According to ML-r2SCAN, a (111) slab of Ir2FeGe in P4bm has a workfunction of 4.86 eV. According to ML-r2SCAN, Sr2LuSbO6 in Fm-3m (remark: without LO-TO splitting) has a top zone-centre optical mode of 814 1/cm. According to ML-r2SCAN, NiZn on amorphous HfO2 (remark: a learned potential made the glass; this method failed a lab check) has an effective work function of 3.85 eV. At the ML-r2SCAN level, a (10-12) slab of NaPdGaF6 in P-31c (from the bulk band edges) shows a VBM depth below vacuum of 8.03 eV. At the ML-HSE06 level, CdC12N2H10Br2 in P-1 shows an estimated E_gap of 3.00 eV. At the ML-r2SCAN+rVV10 level, NaF (110) covered by Pb (111) (remark: this method failed a lab check) shows an ideal work of separation of 0.34 J m-2. According to ML-r2SCAN+rVV10, Pm-3m YAg(110) on Pbcn MgTe2O5(010) (remark: this method failed a lab check) has an ideal work of separation of 4.06 J m-2. According to ML-HSE06, rubidium tetrafluoroaurate(III) in I4/mcm has an electronic dielectric constant of 2.18. At the ML-r2SCAN+U and HSE06 level, GaVO3 in Pnma shows a static dielectric constant κ of 19.9. According to ML-r2SCAN+rVV10 with HSE06 band edges, LaPO4 (010) covered by Pt (001) has an electron injection barrier of 4.53 eV. According to ML-r2SCAN, FeCu3Ni3Pd6PtRh2 in Cmmm has a Drude plasma frequency of 4.86 eV. According to an ML model of a learned potential, amorphous Ga13Si5Ge55S27 has a specific mass of 4.17 g/cm^3. According to ML-PBEsol, a (100) slab of HfCoGe2 in P4/nmm has a workfunction of 4.42 eV. According to ML-r2SCAN+rVV10, amorphous B50Si27Zn23 oxide (remark: a learned potential made the glass) has an elastic modulus (E) of 46.4 GPa. According to ML-r2SCAN+rVV10 with HSE06 band edges, SrMoO4 (001) covered by Pb (001) has an electron injection barrier of 0.86 eV. At the ML-r2SCAN level, a (001) slab of FeRuSb4 in P2/m shows a workfunction of 4.63 eV.